Surrogate-model predictions

Task: estimate the ML-estimated r2SCAN result for diffusion of interstitial Pd in Ga₂O₃ (gallium oxide) (C2/m) (β-phase, charge state +2).
Answer: migration barrier 0.79 eV

Q: What does surrogate HSE06 give for diffusion of interstitial Mo in AlN (aluminum nitride) (P6₃mc) (wurtzite, charge state 0)?
A: The migration barrier is 2.02 eV.

Q: What does ML-estimated r2SCAN give for I migration by the interstitial mechanism in GeO2 (P3121) (α-quartz, charge +1)?
A: The migration barrier is 0.86 eV.

Q: What does ML-HSE06 give for diffusion of F-site S via F vacancies in YF₃ (yttrium fluoride) (Pnma) (orthorhombic, charge state -2)?
A: The migration barrier is 2.29 eV.